# Machine-learning estimates (not simulated directly)

formula, symmetry, method, modulus of rigidity [GPa]
Al3Ag13, "Amm2, no. 38", ML-r2SCAN, 29.3